ML-r²SCAN+rVV10 gives monolayer SnS2/W(100) a unrelaxed work of separation of 7.99 J/m².
ML-r²SCAN+rVV10, without spin-orbit coupling, averaged at 300 K, over all directions predicts that K4Al5As3Se6O3 (Pmm2) has a mean hole mass of 0.69 mₑ.
ML-r²SCAN with hybrid band edges predicts that the GaN–a-B0.8Sc0.2O1.5 interface (remark: a learned potential made the glass; this method failed a lab check) has an electron barrier of 3.94 eV.
ML-r²SCAN gives BaGa2Sn2 (I4/mmm) a predicted band gap of 0.00 eV.
ML-r²SCAN predicts that a LaRh3/Cd2SeTe(001) stack has an interface energy of -0.50 J/m².
ML-r²SCAN gives the ordered Zn2Ga0.5Al0.5 (11-1) surface (C2/m) a work function of 4.19 eV.
ML-r²SCAN+rVV10 gives Ga15Bi10P8Au2 (C2) a predicted band gap of 0.00 eV.
ML-r²SCAN+rVV10 predicts that BL Nb4Co2ISe12 (remark: this method failed a lab check) has a work of separation of 0.338 J/m².
ML-r²SCAN gives the (010) face of SnTe2 (tin ditelluride) (P21/c) (from the bulk band edges) an ionization potential of 5.11 eV.
ML-r²SCAN predicts that the (011) surface of Gd2TeS2 (Immm) has an ionization potential of 5.87 eV.
ML-r²SCAN predicts that TiPt3 (P63/mmc) has a predicted band gap of 0.00 eV.
ML-r²SCAN+rVV10 gives C8H8Br2N2OSTe (P-1) a mean lattice thermal conductivity with one isotope of each element at 300 K by the Boltzmann equation in r2SCAN of 1.10 W/(m K).
ML-r²SCAN with HSE06's shift predicts that amorphous Hf62La23Ti9Si6 oxide (remark: a learned potential made the glass; this method failed a lab check) has a predicted Tauc gap of 4.59 eV.
an ML model of a learned potential predicts that amorphous Ge35Sb15Se50 has a density of 4.84 g/cm³.
ML-r²SCAN predicts that Cs3Rb16Bi6H6Au5 (P21) has a bulk modulus of 12.4 GPa.
ML-r²SCAN predicts that CuAuAl2O4 (P-6m2) (evaluated at temperature T = 300 K) has an isotopically pure lattice thermal conductivity of 38 W/(m K).